Machine-learning estimates for real and hypothetical materials

LiAl5Ag2P2Se6 (R3m) was studied in ML-r2SCANh (remark: without LO-TO splitting), where its highest phonon wavenumber at q = 0 (without LO–TO splitting) equals 490 1/cm.
LaGdHf₂O₇ (Imma) was studied in ML-r2SCAN (remark: without LO-TO splitting), where its highest phonon wavenumber at q = 0 (without LO–TO splitting) equals 791 1/cm.